# Predictions of a model fitted to DFT for known or invented materials

Calculations on Sr2La3GdO8 in P4/nbm with ML-r2SCAN+U yield a first-moment Debye temperature of 469 K.
With ML-DFT (r2SCAN), we obtain for PbZrO$_{4}$ in #65 a first-moment Debye temperature of 626 K.
Calculations on MgTiO$_{3}$ (magnesium metatitanate) in #161 with ML-DFT (r2SCAN) yield a first-moment Debye temperature of 768 K.
Calculations on CuGaO$_{4}$ in #13 with ML-DFT (r2SCAN) yield a first-moment Debye temperature of 773 K.
Calculations on Cs$_{3}$B$_{6}$H$_{12}$Se$_{4}$I in #186 with ML-DFT (r2SCAN) yield a first-moment Debye temperature of 1508 K.
Calculations on Ba2BiTaO6 in Cmc21 with ML-DFT (r2SCAN) yield a first-moment Debye temperature of 521 K.
With ML-DFT (r2SCAN), we obtain for GaMgLiF$_{6}$ in #102 a first-moment Debye temperature of 615 K.
Calculations on CaSr$_{2}$N$_{4}$ in #43 with ML-r2SCAN+rVV10 yield a first-moment Debye temperature of 606 K.